{"formula": "YAl0.5Sc0.5O3/KTaO3 on K0.5Na0.5TaO3(001)", "xc": "an ML model of a dielectric-dependent hybrid + SOC", "remark": "this method failed a lab check", "conduction-band offset (KTaO₃ minus YAl₀.₅Sc₀.₅O₃) [eV]": -2.90}
{"formula": "LaAlₓSc₁₋ₓO₃ (x = 0.25)/BaₓSr₁₋ₓTiO₃ (x = 0.5) heterojunction, strained to BaTiO₃ (001)", "xc": "an ML model of a dielectric-dependent hybrid + SOC", "remark": "this method failed a lab check", "conduction-band offset (Ba₀.₅Sr₀.₅TiO₃ minus LaAl₀.₂₅Sc₀.₇₅O₃) [eV]": -2.76}
{"formula": "La₀.₅Bi₀.₅Al₀.₇₅Sc₀.₂₅O₃/BaTiO₃ heterojunction, strained to SrSnO₃ (001)", "xc": "an ML model of a dielectric-dependent hybrid + SOC", "remark": "this method failed a lab check", "conduction-band offset (BaTiO₃ minus La₀.₅Bi₀.₅Al₀.₇₅Sc₀.₂₅O₃) [eV]": -1.14}
{"formula": "BaSnO₃/NaTaₓNb₁₋ₓO₃ (x = 0.5) heterojunction, strained to Ba₀.₅Pb₀.₅Ti₀.₂₅Ge₀.₇₅O₃ (001)", "xc": "an ML model of a dielectric-dependent hybrid + SOC", "remark": "this method failed a lab check", "conduction-band offset (NaTa₀.₅Nb₀.₅O₃ minus BaSnO₃) [eV]": 0.44}
{"formula": "La0.5Y0.5ScO3/Y0.5Bi0.5Al0.25Lu0.75O3 on SrHf0.5Ge0.5O3(001)", "xc": "an ML model of a dielectric-dependent hybrid + SOC", "remark": "this method failed a lab check", "conduction-band offset (Y₀.₅Bi₀.₅Al₀.₂₅Lu₀.₇₅O₃ minus La₀.₅Y₀.₅ScO₃) [eV]": -1.21}
{"formula": "PbTiO₃/LaLuO₃ heterojunction, strained to BaSnO₃ (001)", "xc": "an ML model of a dielectric-dependent hybrid + SOC", "remark": "this method failed a lab check", "conduction-band offset (LaLuO₃ minus PbTiO₃) [eV]": 3.63}
{"formula": "BaTiO₃/CaHfₓTi₁₋ₓO₃ (x = 0.5) heterojunction, strained to LSAT (001)", "xc": "an ML model of a dielectric-dependent hybrid + SOC", "remark": "this method failed a lab check", "conduction-band offset (CaHf₀.₅Ti₀.₅O₃ minus BaTiO₃) [eV]": 1.17}
{"formula": "β-Al₀.₂₅In₀.₂₅Ga₁.₅O₃/β-(AlₓIn₁₋ₓ)₂O₃ (x = 0.75) heterojunction, strained to β-Ga₂O₃ (001)", "xc": "an ML model of a dielectric-dependent hybrid + SOC", "remark": "this method failed a lab check", "conduction-band offset (β-Al₁.₅In₀.₅O₃ minus β-Al₀.₂₅In₀.₂₅Ga₁.₅O₃) [eV]": 0.78}
{"formula": "LaₓY₁₋ₓScO₃ (x = 0.5)/LaGaₓSc₁₋ₓO₃ (x = 0.25) heterojunction, strained to KTaO₃ (001)", "xc": "an ML model of a dielectric-dependent hybrid + SOC", "remark": "this method failed a lab check", "conduction-band offset (LaGa₀.₂₅Sc₀.₇₅O₃ minus La₀.₅Y₀.₅ScO₃) [eV]": 0.13}
{"formula": "NaTaₓSb₁₋ₓO₃ (x = 0.5)/SrZrO₃ heterojunction, strained to Ba₀.₅Pb₀.₅TiO₃ (001)", "xc": "an ML model of a dielectric-dependent hybrid + SOC", "remark": "this method failed a lab check", "conduction-band offset (SrZrO₃ minus NaTa₀.₅Sb₀.₅O₃) [eV]": 1.01}
{"formula": "β-Al1.25Ga0.75O3/β-Al0.75Ga1.25O3 on β-Ga2O3(−201)", "xc": "an ML model of a dielectric-dependent hybrid + SOC", "remark": "this method failed a lab check", "conduction-band offset (β-Al₀.₇₅Ga₁.₂₅O₃ minus β-Al₁.₂₅Ga₀.₇₅O₃) [eV]": -0.45}
{"formula": "β-(AlₓGa₁₋ₓ)₂O₃ (x = 0.125)/β-AlₓIn₁₋ₓGaO₃ (x = 0.5) heterojunction, strained to β-AlGaO₃ (010)", "xc": "an ML model of a dielectric-dependent hybrid + SOC", "remark": "this method failed a lab check", "conduction-band offset (β-Al₀.₅In₀.₅GaO₃ minus β-Al₀.₂₅Ga₁.₇₅O₃) [eV]": -0.46}
{"formula": "β-AlGaO₃/β-(AlₓGa₁₋ₓ)₂O₃ (x = 0.75) heterojunction, strained to β-Ga₂O₃ (2̄01)", "xc": "an ML model of a dielectric-dependent hybrid + SOC", "remark": "this method failed a lab check", "conduction-band offset (β-Al₁.₅Ga₀.₅O₃ minus β-AlGaO₃) [eV]": 0.38}
{"formula": "KTa0.25Nb0.75O3/CaSnO3 on PbGeO3(001)", "xc": "an ML model of a dielectric-dependent hybrid + SOC", "remark": "this method failed a lab check", "conduction-band offset (CaSnO₃ minus KTa₀.₂₅Nb₀.₇₅O₃) [eV]": 1.55}
{"formula": "BaₓSr₁₋ₓHfO₃ (x = 0.5)/PbTiO₃ heterojunction, strained to Sr₀.₅Ca₀.₅Hf₀.₂₅Sn₀.₇₅O₃ (001)", "xc": "an ML model of a dielectric-dependent hybrid + SOC", "remark": "this method failed a lab check", "conduction-band offset (PbTiO₃ minus Ba₀.₅Sr₀.₅HfO₃) [eV]": -2.10}
{"formula": "PbSn0.5Ti0.5O3/Ba0.5Sr0.5ZrO3 on PbZrO3(001)", "xc": "an ML model of a dielectric-dependent hybrid + SOC", "remark": "this method failed a lab check", "conduction-band offset (Ba₀.₅Sr₀.₅ZrO₃ minus PbSn₀.₅Ti₀.₅O₃) [eV]": 1.37}
{"formula": "KNb0.75Sb0.25O3/SrHf0.25Sn0.75O3 on KTaO3(001)", "xc": "an ML model of a dielectric-dependent hybrid + SOC", "remark": "this method failed a lab check", "conduction-band offset (SrHf₀.₂₅Sn₀.₇₅O₃ minus KNb₀.₇₅Sb₀.₂₅O₃) [eV]": 1.95}
{"formula": "β-Al₀.₂₅In₀.₂₅Ga₁.₅O₃/β-AlₓIn₁₋ₓGaO₃ (x = 0.5) heterojunction, strained to β-Al₁.₂₅Ga₀.₇₅O₃ (2̄01)", "xc": "an ML model of a dielectric-dependent hybrid + SOC", "remark": "this method failed a lab check", "conduction-band offset (β-Al₀.₅In₀.₅GaO₃ minus β-Al₀.₂₅In₀.₂₅Ga₁.₅O₃) [eV]": -0.05}
{"formula": "β-(AlₓGa₁₋ₓ)₂O₃ (x = 0.625)/β-Al₁.₂₅In₀.₅Ga₀.₂₅O₃ heterojunction, strained to β-Ga₂O₃ (010)", "xc": "an ML model of a dielectric-dependent hybrid + SOC", "remark": "this method failed a lab check", "conduction-band offset (β-Al₁.₂₅In₀.₅Ga₀.₂₅O₃ minus β-Al₁.₂₅Ga₀.₇₅O₃) [eV]": -0.90}
{"formula": "LaScO₃/KₓAg₁₋ₓTaO₃ (x = 0.5) heterojunction, strained to Ba₀.₅Sr₀.₅TiO₃ (001)", "xc": "an ML model of a dielectric-dependent hybrid + SOC", "remark": "this method failed a lab check", "conduction-band offset (K₀.₅Ag₀.₅TaO₃ minus LaScO₃) [eV]": -2.49}
{"formula": "LaAlₓLu₁₋ₓO₃ (x = 0.25)/BaTiO₃ heterojunction, strained to BaTiO₃ (001)", "xc": "an ML model of a dielectric-dependent hybrid + SOC", "remark": "this method failed a lab check", "conduction-band offset (BaTiO₃ minus LaAl₀.₂₅Lu₀.₇₅O₃) [eV]": -3.42}
{"formula": "AgNbO₃/LaAlₓSc₁₋ₓO₃ (x = 0.25) heterojunction, strained to K₀.₅Ag₀.₅TaO₃ (001)", "xc": "an ML model of a dielectric-dependent hybrid + SOC", "remark": "this method failed a lab check", "conduction-band offset (LaAl₀.₂₅Sc₀.₇₅O₃ minus AgNbO₃) [eV]": 3.26}
{"formula": "β-(InₓGa₁₋ₓ)₂O₃ (x = 0.25)/β-(AlₓGa₁₋ₓ)₂O₃ (x = 0.125) heterojunction, strained to β-In₀.₅Ga₁.₅O₃ (001)", "xc": "an ML model of a dielectric-dependent hybrid + SOC", "remark": "this method failed a lab check", "conduction-band offset (β-Al₀.₂₅Ga₁.₇₅O₃ minus β-In₀.₅Ga₁.₅O₃) [eV]": 0.31}
{"formula": "β-Al₀.₂₅In₀.₂₅Ga₁.₅O₃/β-(AlₓGa₁₋ₓ)₂O₃ (x = 0.375) heterojunction, strained to β-Al₀.₅In₀.₂₅Ga₁.₂₅O₃ (2̄01)", "xc": "an ML model of a dielectric-dependent hybrid + SOC", "remark": "this method failed a lab check", "conduction-band offset (β-Al₀.₇₅Ga₁.₂₅O₃ minus β-Al₀.₂₅In₀.₂₅Ga₁.₅O₃) [eV]": 0.42}